ML estimates (not first-principles results)

RbNaCu₂Cl₄ (Fm3̄m) was studied in ML-r²SCAN+rVV10, where its B_0 equals 28.2 GPa.

Within ML-HSE06+SOC, the MgS/CdSe heterojunction on a (001) GaAs substrate (remark: this method failed a lab check) is found to have a barrier height for electrons going from MgS to CdSe of -1.43 eV.

Within ML-r²SCAN+rVV10, 1L-ZrSe₃ supported on Ti₂CCl₂ is found to have a work per unit area to rigidly separate the interface of 0.29 J/m².

Cr3Ir on amorphous Al2O3 was studied in ML-DFT-r2SCAN (remark: a learned potential made the glass; this method failed a lab check), where its WF_eff equals 4.33 eV.

Within an ML model of a dielectric-dependent hybrid+SOC, the β-(Al₀.₇₅In₀.₂₅)₂O₃/β-AlGaO₃ heterojunction on a (2̄01) β-Al₂O₃ substrate (remark: this method failed a lab check) is found to have a barrier height for holes going from β-Al₁.₅In₀.₅O₃ to β-AlGaO₃ of 0.25 eV.

Within ML-r²SCAN+rVV10 with HSE06 band edges, the CaO₂(001) [I4/mmm]/Cs₂SnCl₆(111) [Fm3̄m] interface is found to have a barrier height for holes going from CaO₂ to Cs₂SnCl₆ of 1.79 eV.

Within ML-DFT-r2SCAN, the a-SiO₂/a-HfO₂ interface with Tb–La oxide interlayer (cation ratio 75:25) (remark: a learned potential made the glass; this method failed a lab check; the HfO2 is largely crystalline) is found to have a gate threshold voltage shift of -0.477 V.

the a-SiO₂–AuIn interface was studied in ML-DFT-r2SCAN (remark: a learned potential made the glass), where its unrelaxed W_ad equals 0.10 J/m².

Within ML-r²SCAN+rVV10 with HSE06 band edges, Pd(111) on Na2O(110) (antifluorite structure) is found to have an E_c − E_F at the interface of 1.42 eV.

Within ML-DFT-HSE06, K vacancy in KAsSe2 (Cc) (remark: further charges may be stable) is found to have a (0/-) charge transition level above the VBM of 0.50 eV.

the O impurity in Al at T = 550 K was studied in ML-DFT-r2SCAN, where its segregation free energy at grain boundaries (ΔF_seg) equals -0.33 eV.

Within ML-DFT-HSE06, ZrH₂₀C₁₃N₉ (C2/m) is found to have a predicted band gap of 1.54 eV.

A neutral O vacancy in FeP2O4 (I41/a) (O-rich) was studied in ML-r²SCAN+U, where its E_f equals 4.37 eV.

Within ML-DFT-r2SCAN, MnGaON (Pca21) is found to have an E_f of -1.21 eV atom⁻¹.

Within ML-r²SCAN+U, Al₂Ni₁₇H₂O₂₁ (Cm) is found to have a B_0 of 202 GPa.

InAs/In0.6875Al0.3125As0.6875Sb0.3125 on In0.625Al0.375As(001) was studied in ML-HSE06+SOC (remark: this method failed a lab check), where its barrier height for electrons going from InAs to In₀.₆₈₇₅Al₀.₃₁₂₅As₀.₆₈₇₅Sb₀.₃₁₂₅ equals 0.54 eV.

A native S interstitial (Sᵢ) in MgS (R3̄m) was studied in ML-r²SCAN+rVV10 with HSE06 band edges (remark: further charges may be stable), where its (+/0) charge transition level above the VBM equals 0.81 eV.

Within ML-DFT-r2SCAN, Mg2TiO4 (Pnma) (at 300 K) is found to have a κ_L (isotopically pure) of 9.2 W/(m·K).

Mn in Al at 750 K was studied in ML-DFT-r2SCAN, where its segregation free energy at grain boundaries (ΔF_seg) equals -0.09 eV.

N on S's site in Mg4CdS5 (I-4m2) was studied in ML-DFT-HSE06 (remark: further charges may be stable), where its (+/0) charge transition level above the VBM equals 0.68 eV.

CoSi₂(111) [Fm3̄m] deposited on CsBr(110) [Pm3̄m] was studied in ML-r²SCAN+rVV10 with HSE06 band edges (remark: this method failed a lab check), where its E_c − E_F at the interface equals 3.58 eV.

Within an ML model of the study of a defect (r²SCAN+rVV10, against HSE06's band edges, with one trapped carrier's self-interaction removed), Sn-site Al (AlSn) in K₂SnSe₂ (P2₁/c) (remark: further charges may be stable) is found to have a defect formation energy (DFE) with E_F at the center of the band gap, under defect-favoring growth conditions of 1.08 eV.

Within ML-r²SCAN+U, a CuNiVO₄(011) slab (Imma) is found to have a surface formation energy of 0.98 J/m².

Within ML-DFT-r2SCAN, Rb₂K₂P₂O₆·2H₂O (P2₁/c) is found to have a hole effective mass of 16.1 m_e.

Within ML-DFT-r2SCAN, Zr₃Ta₂₈Nb₂Tl₃ (P6̄2m) is found to have a B_0 of 173 GPa.

CsLiTe (P2/c) was studied in ML-r²SCAN+rVV10, where its hole effective mass equals 1.23 m_e.

FeGaO₃ (P2₁/m) was studied in ML-r²SCAN+U, where its total (electronic + ionic) dielectric constant equals 12.8.

AlFe on amorphous SiO2 was studied in ML-DFT-r2SCAN (remark: a learned potential made the glass), where its unrelaxed W_ad equals 0.70 J/m².

a CaSi₇N₁₀(100) slab (Pc) was studied in ML-r²SCAN+rVV10, where its surface formation energy equals 2.17 J/m².

Within ML-r²SCAN+rVV10 with HSE06 band edges, TiSi₂(021) [Cmcm] deposited on SrSnO₃(010) [Pnma] (remark: this method failed a lab check) is found to have an E_c − E_F at the interface of 0.23 eV.

Within ML-r²SCAN+rVV10, Ca₄YMgSi₄Pt₄ (R3̄m) is found to have a B_0 of 85 GPa.

NaAgSn₂Br₆ (R3) was studied in ML-r²SCAN+rVV10, where its B_0 equals 16.5 GPa.